Machine-learning estimates, not calculations

crystal; method; remark; result
film of monoclinic LuNbO₄(010) on rhombohedral Sb₂TeSe₂(0001); estimated r2SCAN+rVV10; -; interface separation energy 0.28 J m-2
film of bcc Ta(111) on hexagonal Nb₅N₆(0001); estimated r2SCAN+rVV10; -; interface separation energy 4.3 J m-2
film of rock-salt NdSb(100) on tetragonal Zr₂Si(001); estimated r2SCAN+rVV10; -; interface separation energy 2.19 J m-2
film of fcc Pt(111) on rhombohedral InSe(0001); estimated r2SCAN+rVV10; this method failed a lab check: work of separation; interface separation energy 0.86 J m-2
interface between K(110) and TiO₂(101) (rutile structure); estimated r2SCAN+rVV10; this method failed a lab check: a work of adhesion's change between two substrates; work of interfacial separation per unit area 0.92 J m-2
film of orthorhombic HfGeTe₄(010) on tetragonal CdSiAs₂(110); estimated r2SCAN+rVV10; -; interface separation energy 0.32 J m-2
film of tetragonal Sn(101) on trigonal Co₂AlSi₂(11-20); estimated r2SCAN+rVV10; -; interface separation energy 1.88 J m-2
film of hexagonal LaGa₂(0001) on monoclinic PbTi₃O₇(001); estimated r2SCAN+rVV10; this method failed a lab check: work of separation; interface separation energy 2.5 J m-2